Machine-learned estimates follow: all values approximate what the named method would give, and none is a calculation or measurement. Some random noise has been added.

Our ML-DFT-r2SCAN estimate of the interfacial work of separation (both surfaces relaxed, impurity retained by the one that binds it more strongly) for the interface between Au(001) and Nb$_{2}$C(01$\bar{1}$2) (anti-CdI2 structure) containing 1/4 ML of magnesium (remark: not checked against measurements) is 2.77 J m⁻².
The table lists the ML-r²SCAN+rVV10 work of separation (relaxed separated slabs minus the joined interface, per unit area, with the impurity on its preferred side) for Al$_{2}$O$_{3}$(0001) (corundum structure) covered first with carbon at an areal density of 10.2 nm^-2 and then with Pt(111) (remark: this method failed a lab check: a work of adhesion's change between two substrates) as about 1.0 J m⁻².
For a system consisting of interstitial nickel located at the Si(110)/Sb boundary (remark: an idealized interface), the ML-DFT-r2SCAN segregation energy (minimum dopant energy over interface sites minus its energy within the semiconductor) is -0.5 eV.
What does ML-DFT-HSE06 give for the pair binding energy (neutral pair from neutral constituents, positive if bound) of a vacancy of Si next to interstitial Al in zinc-blende SiGe (F-43m, an ordered alloy)? 4.5 eV.
Density functional theory with ML-r²SCAN+rVV10 puts the separation energy per unit area (after relaxation, impurity kept on the side that minimizes the energy) for Pb(001) bonded to Mo$_{2}$C(111) (ζ-Fe2N structure) with chromium at a dose of 4.8e14 cm^-2 in between (remark: this method has passed no lab check, and failed one on pairs that react) at 2.4 J m⁻².
The ML-DFT-r2SCAN data give the interfacial work of separation for Na(110) bonded to N-terminated TaN(11$\bar{2}$1) (ε-TaN structure) with a sheet density of 9.5e14 boron atoms per cm² in between (remark: not checked against measurements) as 1.39 J m⁻².
In the case of diamond-cubic germanium (Fd3̄m) containing fluorine at an interstitial site attached to a cluster of three S substituted next to a vacancy, the interstitial detachment energy (cost of moving the added interstitial far from the cluster, all species neutral) from ML-DFT-HSE06 is about 1.8 eV.
For a film of Nb(110) on B-terminated Ta$_{2}$B(001) (CuAl2 structure) with 7.5 fluorine atoms per square nanometre at the interface (remark: this method has passed no lab check, and failed one on pairs that react), the work of adhesion (energy per area to part the interface into relaxed surfaces, leaving the impurity where the energy is lower) at the ML-r²SCAN+rVV10 level of theory is about 1.38 J m⁻².
The ML-DFT-r2SCAN work of separation for Zr-terminated CaZrO$_{3}$(010) (orthorhombic perovskite structure) coated with Ru(0001), with oxygen at an areal density of 3.1 nm^-2 at the boundary (remark: not checked against measurements) is 0.7 J m⁻².
